Estimated by a model fitted to DFT

surrogate HSE06 run on zinc-blende SiGe, nearest-neighbor pair of a K atom at an interstitial site and a Ga atom occupying a Ge site, an ordered alloy finished: binding energy (positive if they attract) (Ga_Ge(-1) + K_i(+1) → Ga_Ge–K_i(0)) = 0.49 eV